According to ML-r2SCAN+U, the FeO5Zr2(100) surface (Cmcm, orthorhombic) (from the bulk band edges) has an ionization energy of 4.60 eV.

At the ML-r2SCAN+rVV10 level, F6Zn (P-1, triclinic) shows a hole mass of 4.7 m_e.

According to ML-r2SCAN, the Re impurity in Al at T = 700 K has a free energy of segregation to grain boundaries of -0.29 eV.

According to ML-r2SCAN, AlCo2Mg2 (Immm, orthorhombic) has a shear modulus of 45.4 GPa.

At the ML model of the study of adsorption in HSE06 (starting from r2SCAN's structures) level, the rock-salt FeN(100) surface shows an adsorption energy of H by HSE06 of -0.32 eV.

According to ML-r2SCAN+rVV10, Cs2NdS3Si3Te7Y (P3m1, trigonal) has a hole mass of 1.03 m_e.

According to ML-r2SCAN, AlZn2Zr2 (Cmcm, orthorhombic) has an estimated band gap of 0.00 eV.

At the ML-r2SCAN level, a-Si0.67Ta0.33O2.17 (remark: a learned potential made the glass) shows a static dielectric constant of 6.77.

According to an ML model of the study of a defect (r2SCAN, against HSE06's band edges), In incorporated on the Sn sublattice (In_Sn) in O16Sn7Ti (Immm, orthorhombic) (remark: further charges may be stable) has a defect's formation energy in mid-gap, under the growth that favours it of 1.04 eV.

At the ML-r2SCAN+rVV10 level, a neutral K vacancy in K4LuTi7O17 (P21/m) (K-rich) shows a formation energy of 1.16 eV.

According to ML-r2SCAN with HSE06 band edges, the RhSi/β-Ga2O3(100) interface (remark: this method failed a lab check) has an electron barrier of 0.43 eV.

At the ML-r2SCAN with HSE06's shift level, a-Si0.38Hf0.34Zr0.28O2 (remark: a learned potential made the glass; this method failed a lab check) shows an estimated Tauc gap of 5.57 eV.

At the ML-r2SCAN with HSE06 band edges level, a Na-site vacancy (V_Na) in Na2Se4SnZn (I-4, tetragonal) (remark: further charges may be stable) shows a transition level above valence band (0/-1) of 0.51 eV.

According to ML-r2SCAN, a-Ti0.66P0.34O2.17 (remark: a learned potential made the glass) has a static dielectric constant of 16.0.

According to ML-r2SCAN, a dilute Fe solute in Mo has a heat of solution from its element of 0.61 eV.

According to ML-r2SCAN and r2SCAN+rVV10, K3PaS5Tl2 (P-1, triclinic) has a static dielectric constant of 13.3.

At the ML-r2SCAN level, Ca7Pd2Pt2Zn3 (P6/mmm, hexagonal) shows a bulk modulus of 47.7 GPa.

At the ML-r2SCAN level, LaPt5 on AlGaAs2(001) shows an interface energy of 0.31 J/m².

According to ML-r2SCAN with HSE06's shift, amorphous Sb36Te34Lu30 oxide (remark: a learned potential made the glass; this method failed a lab check) has an estimated Tauc gap of 3.72 eV.

At the ML-r2SCAN level, P3Rh (Pnma, orthorhombic) shows a phonon-limited resistivity at 300 K of 57 μΩ cm.

At the ML-r2SCAN+rVV10 with HSE06 band edges level, monolayer GaS/VN(100) (remark: this method failed a lab check) shows an electron barrier of 0.40 eV.

According to ML-r2SCAN with HSE06's shift, a-Se0.74As0.18Ge0.08 (remark: a learned potential made the glass; this method failed a lab check) has an estimated Tauc gap of 1.63 eV.

According to ML-r2SCAN, the TaB2/AlGaN2(000-1) interface has an interface energy of -0.16 J/m².

According to ML-r2SCAN, Al3Ca3Ge2 (Cmcm, orthorhombic) has an estimated band gap of 0.00 eV.